Machine-learning estimates, not calculations

With surrogate HSE06, we obtain for a complex of substitutional antimony on the silicon sublattice and tellurium on the oxygen site in quartz (SiO2) (P3221) a binding energy (positive if they attract) (between neutral defects) of 1.29 eV.
With ML-estimated HSE06, we obtain for Hf migration by the interstitial mechanism in AlN (P63mc) (wurtzite, charge +2) a hopping barrier for long-range diffusion of 2.01 eV.
With surrogate HSE06, we obtain for Ga on Al's site next to a vacancy of Al in zinc-blende AlAs (F-43m) a defect-pair binding energy for Ga_Al(0) + v_Al(-1) → Ga_Al–v_Al(-1) of 0.1 eV.
With surrogate HSE06, we obtain for the first-neighbour pair formed by the Cu interstitial and the W_Hf substitutional defect in m-HfO2 a charge-conserving binding energy for W_Hf(0) + Cu_i(+1) → W_Hf–Cu_i(+1) of 0.39 eV.